Estimates only: a machine-learned model predicted what each named method would give, and no value below is a calculation or measurement. Some random noise has been added.

As for La (111)/VB (101) with an amount of Mg equivalent to 1.75 ML between film and substrate (remark: not checked against measurements), the interfacial work of separation with ML-estimated r²SCAN comes out at about 1.7 J m-2.
For the Pd_i defect at the plane of contact between NbAl$_{3}$ (D022) and Si (111) (remark: an idealized interface), the ML-estimated r²SCAN interfacial dopant segregation energy is -1.8 eV.
Entry for Bi on a host lattice site in the interfacial region of La$_{3}$Sn$_{7}$ (relaxed from COD 1563210)/Ge (100) (remark: an idealized interface): ML-estimated r²SCAN bulk-to-interface segregation energy = -1.3 eV.
The short answer is that the ML-estimated r²SCAN interfacial segregation energy (energy at the preferred interface site, taking the semiconductor interior as zero) for an interstitial Ag atom at the boundary between Ge (111) and a film of Bi (remark: an idealized interface) is about -1.83 eV.
If ML-estimated r²SCAN is used for an interface holding 2.3 B atoms per square nanometre between Ag (001) and SrMoO$_{3}$ (110) (remark: not checked against measurements), the resulting relaxed work of separation (impurity left on the energetically preferred surface) is about 0.8 J m-2.
In ML-estimated HSE, the binding energy (positive if they attract) (between neutral defects) associated with La_{Si}–Nb_{i} in zincblende SiGe (ordered alloy structure) is about 2.1 eV.
